ML-r2SCAN+rVV10 predicts that amorphous tin aluminum indium oxide (Sn0.48Al0.34In0.18O1.74) (remark: a learned potential made the glass) has a formation energy of -2.20 eV per atom.
ML-r2SCAN+rVV10 predicts that the (31-1) surface of C10H21Br2N3 (P21) (from the bulk band edges) has an IP of 5.99 eV.
ML-r2SCAN gives a HfSc gate electrode on a-Al2O3 (remark: a learned potential made the glass) an unrelaxed W_sep of 4.22 J/m2.
ML-HSE06 + SOC predicts that the junction between GaAs and ZnTe0.3125S0.6875 grown on In0.5Ga0.5As(001) (remark: this method failed a lab check) has a valence band lineup (GaAs measured from ZnS0.6875Te0.3125) of 0.52 eV.